README: all listed values are machine-learned estimates of what the stated method would give and should not be cited as calculations or measurements. Some random noise has been added.

In the case of As on Hf's site next to Br on O's site in HfZrO4 (Pc, an ordered alloy), the binding energy (positive if they attract) (between neutral defects) from estimated HSE is 1.7 eV.
Result for the Cu adatom in the first coordination shell of the Re_W substitutional defect in 1L-WS₂ (remark: all defects neutral), estimated HSE level, pairwise binding energy: about 1.78 eV.
For the complex formed by silicon incorporated on the oxygen sublattice and the vanadium interstitial in hafnium dioxide (#29), the estimated HSE binding energy (positive if they attract) (between neutral defects) is about 2.8 eV.
In the case of the H_C–Y_Si complex in 3C-silicon carbide (#216), the complex binding energy (neutral pair from neutral constituents, positive = bound) from estimated HSE is 2.9 eV.
We report the estimated HSE binding energy (> 0 is attractive) for neutral defects for the Pd interstitial next to an O vacancy defect in quartz (O<sub>2</sub>Si) (P3<sub>2</sub>21) as about 4.4 eV.
For an Ag–vacancy defect pair (Ag_Ga–V_Ga) in monoclinic gallium(III) oxide, the pair binding energy for neutral defects (energy cost of separating the pair) at the estimated HSE level of theory is about 1.5 eV.
Estimated association energy (positive if bound) for neutral defects for Mn on In's site next to interstitial Nb in InGaZnO4 (P2/m, an ordered alloy) (estimated HSE): 3.2 eV.
Turning to Hf on W's site next to interstitial Na in 2H-WS2 (P63/mmc), the estimated HSE binding energy of the complex (energy cost of separating the pair) for neutral pair from neutral constituents amounts to 1.29 eV.
With exchange and correlation described by estimated HSE, the complex binding energy (neutral pair from neutral constituents, > 0 is attractive) for a gold–vacancy defect pair ($\mathrm{Au_{i}}$–$\mathrm{V_{O}}$) in alpha-quartz silicon dioxide (No. 154) is 4.9 eV.
Our estimated HSE estimate of the E<sub>b</sub> (positive if bound) for neutral pair from neutral constituents for a B–Zn defect pair (B<sub>i</sub>–Zn<sub>Y</sub>) in cubic yttrium oxide is about 5.9 eV.
With the estimated HSE functional, the binding energy (positive if they attract) (between neutral defects) for the Sb–Cl complex (Sb_O–Cl_i) in bixbyite indium oxide (Ia-3) works out to 2.1 eV.
